# Properties predicted by machine learning for real and hypothetical materials

## MgCd2P2 in P1, at 300 K
ML-r2SCAN results
isotopically pure lattice thermal conductivity: 1.3 W/(m K)

## Sr<sub>2</sub>AlTiSi<sub>2</sub>O<sub>9</sub>F in No. 1, at a temperature of 300 K
ML-r2SCAN results
isotopically pure lattice thermal conductivity: 3.0 W/(m K)

## Cd<sub>2</sub>BeS<sub>3</sub> in No. 43, at a temperature of 300 K
ML-r2SCAN results
isotopically pure lattice thermal conductivity: 5 W/(m K)

## Hg3PI3 in Pm, at 300 K
ML-r2SCAN+rVV10 results
isotopically pure lattice thermal conductivity: 0.29 W/(m K)

## BiAl7O12 in R-3, T = 300 K
ML-r2SCAN results
isotopically pure lattice thermal conductivity: 8 W/(m K)

## C<sub>4</sub>H<sub>14</sub>B<sub>5</sub>NO<sub>11</sub> in No. 2, at a temperature of 300 K
ML-r2SCAN results
isotopically pure lattice thermal conductivity: 1.8 W/(m K)

## Lu<sub>2</sub>VZn<sub>3</sub>CuO<sub>9</sub> in No. 31, at a temperature of 300 K
ML-r2SCAN+U results
isotopically pure lattice thermal conductivity: 3.0 W/(m K)

## Li<sub>5</sub>SbO<sub>5</sub> in No. 12
ML-r2SCAN results
mean lattice thermal conductivity with one isotope of each element at 300 K by the Boltzmann equation in r2SCAN: 6 W/(m K)

## TlHg<sub>3</sub>Mn<sub>3</sub>GeS<sub>3</sub>Se<sub>12</sub> in No. 146, temperature: 300
ML-r2SCAN+rVV10 results
mean lattice thermal conductivity with one isotope of each element at 300 K by the Boltzmann equation in r2SCAN: 0.4 W/(m K)

## Ca<sub>2</sub>La<sub>2</sub>Al<sub>2</sub>Ga<sub>2</sub>O<sub>11</sub> in No. 148, at a temperature of 300 K
ML-r2SCAN+U results
isotopically pure lattice thermal conductivity: 3 W/(m K)

## CsCrAsO<sub>6</sub> in No. 29, at a temperature of 300 K
ML-r2SCAN+U results
isotopically pure lattice thermal conductivity: 1.2 W/(m K)

## NdSc(BO<sub>3</sub>)<sub>2</sub> in No. 148
ML-r2SCAN results
mean lattice thermal conductivity with one isotope of each element at 300 K by the Boltzmann equation in r2SCAN: 4 W/(m K)